Surrogate-model predictions

baddeleyite (zirconium dioxide), Ag–La defect pair (Ag_Zr–La_Zr); ML-hybrid DFT (HSE06); binding energy (positive if they attract) (Fermi level at the conduction band's bottom): -0.23 eV
diamond cubic silicon, Cr–O defect pair (Cr_i–O_i); ML-estimated hybrid DFT (HSE06); binding energy (positive if they attract) (between neutral defects): 0.55 eV
wurtzite gallium(III) nitride, K–Be defect pair (K_Ga–Be_i); ML-predicted hybrid DFT (HSE06); binding energy (positive if they attract) (K_Ga(-2) + Be_i(+2) → K_Ga–Be_i(0)): 2.78 eV
zincblende boron arsenide, Hf–H defect pair (Hf_B–H_i); ML-hybrid DFT (HSE06); binding energy (positive if they attract) (Hf_B(+1) + H_i(0) → Hf_B–H_i(+1)): 0.41 eV
baddeleyite-type hafnia, Sn–Fe defect pair (Sn_Hf–Fe_i); surrogate hybrid DFT (HSE06); binding energy (positive if they attract) (Sn_Hf(0) + Fe_i(+4) → Sn_Hf–Fe_i(+4)): 0.23 eV
w-aluminum nitride, As–C defect pair (As_Al–C_N); estimated hybrid DFT (HSE06); binding energy (positive if they attract) (As_Al(+2) + C_N(-1) → As_Al–C_N(+1)): 2.54 eV
rutile SnO2 (P42/mnm), Al on Sn's site next to interstitial Co; ML-hybrid DFT (HSE06); binding energy (positive if they attract) (between neutral defects): 2.93 eV
4H-SiC (P63mc), Mn on C's site next to interstitial O; estimated hybrid DFT (HSE06); binding energy (positive if they attract) (Fermi level at the valence band's top): 0.75 eV
diamond-cubic germanium, Al–Cl defect pair (Al_Ge–Cl_i); ML-predicted hybrid DFT (HSE06); binding energy (positive if they attract) (Fermi level at mid-gap): 0.9 eV
alpha-quartz silicon dioxide, Hf–K defect pair (Hf_Si–K_Si); ML-estimated hybrid DFT (HSE06); binding energy (positive if they attract) (Hf_Si(0) + K_Si(-1) → Hf_Si–K_Si(-1)): 1.18 eV
HfSiO4 (I41/amd), B on Si's site next to C on O's site; surrogate hybrid DFT (HSE06); binding energy (positive if they attract) (B_Si(-1) + C_O(+6) → B_Si–C_O(+5)): 4.85 eV
β-gallium(III) oxide, Cl–F defect pair (Cl_i–F_i); estimated hybrid DFT (HSE06); binding energy (positive if they attract) (Cl_i(+1) + F_i(-1) → Cl_i–F_i(0)): 1.06 eV
α-aluminum oxide (R-3c), Be–Cl defect pair (Be_Al–Cl_i); estimated hybrid DFT (HSE06); binding energy (positive if they attract) (Be_Al(-1) + Cl_i(+1) → Be_Al–Cl_i(0)): 1.55 eV
B4 zinc(II) oxide, Ba–Ga defect pair (Ba_Zn–Ga_Zn); ML-predicted hybrid DFT (HSE06); binding energy (positive if they attract) (Fermi level at the conduction band's bottom): 0.09 eV
ordered Hf0.5Zr0.5O2 (Pc), C–Na defect pair (C_i–Na_i), modeled as an ordered alloy; ML-hybrid DFT (HSE06); binding energy (positive if they attract) (C_i(-2) + Na_i(+1) → C_i–Na_i(-1)): 0.75 eV
CuAu-I ordered In0.5Ga0.5As, Al–C defect pair (Al_In–C_As), modeled as an ordered alloy; estimated hybrid DFT (HSE06); binding energy (positive if they attract) (Al_In(0) + C_As(-1) → Al_In–C_As(-1)): -0.09 eV
zincblende gallium(III) phosphide (F-43m), Cd–In defect pair (Cd_Ga–In_Ga); surrogate hybrid DFT (HSE06); binding energy (positive if they attract) (Cd_Ga(-1) + In_Ga(0) → Cd_Ga–In_Ga(-1)): -0.01 eV
cubic indium(III) oxide, Cu–O defect pair (Cu_i–O_i); ML-hybrid DFT (HSE06); binding energy (positive if they attract) (Cu_i(+1) + O_i(-2) → Cu_i–O_i(-1)): 1.35 eV
IGZO (InGaZnO4) (P2/m), Cd–O defect pair (Cd_Ga–O_In), modeled as an ordered alloy; surrogate hybrid DFT (HSE06); binding energy (positive if they attract) (Cd_Ga(-1) + O_In(-1) → Cd_Ga–O_In(-2)): 0.1 eV
Si2N2O (Cmc21), F on O's site next to interstitial Co; ML-predicted hybrid DFT (HSE06); binding energy (positive if they attract) (F_O(-1) + Co_i(0) → F_O–Co_i(-1)): 0.74 eV
zincblende indium(III) phosphide, B–Be defect pair (B_In–Be_In); ML-estimated hybrid DFT (HSE06); binding energy (positive if they attract) (B_In(0) + Be_In(-1) → B_In–Be_In(-1)): -0.16 eV
rocksalt magnesia, B–N defect pair (B_Mg–N_i); estimated hybrid DFT (HSE06); binding energy (positive if they attract) (B_Mg(-1) + N_i(-1) → B_Mg–N_i(-2)): 2.4 eV
tetragonal germania, B–La defect pair (B_Ge–La_Ge); ML-hybrid DFT (HSE06); binding energy (positive if they attract) (B_Ge(-1) + La_Ge(0) → B_Ge–La_Ge(-1)): 1.26 eV